Approximate values: calculated results with some random noise added.

The approximate r²SCAN+rVV10 with HSE06 band edges prediction for the valence-band edge of CaI2 above that of LaOCl of a vertical LaOCl/CaI2 heterostructure of monolayers (remark: this method failed a lab check: barrier for holes) is about 0.72 eV.
For a vertical WTe2/WSeS heterostructure of monolayers (remark: this method failed a lab check: barrier for holes), the valence-band edge of WSeS above that of WTe2 expected from approximate r²SCAN+rVV10 with HSE06 band edges is about -1.3 eV.
In the approximate r²SCAN+rVV10 with HSE06 band edges description of a vertical BiBrTe/MoSi2N4 heterostructure of monolayers (remark: this method failed a lab check: barrier for holes), the valence-band edge of MoSi2N4 above that of BiBrTe is about -0.1 eV.
As for a vertical SiH/WSTe heterostructure of monolayers (remark: this method failed a lab check: barrier for holes), the valence-band edge of WSTe above that of SiH with approximate r²SCAN+rVV10 with HSE06 band edges comes out at 0.70 eV.
Approximate r²SCAN+rVV10 with HSE06 band edges | a vertical Bi2Te3/PbI2 heterostructure of monolayers (remark: this method failed a lab check: barrier for holes) | valence-band edge of PbI2 above that of Bi2Te3 | about -1.42 eV
